Surrogate-model predictions

ceria (CeO2) (space group Fm-3m), Ga on O's site next to Sc on Ce's site by estimated HSE06 => fixed-charge binding energy (q = +4) 1.89 eV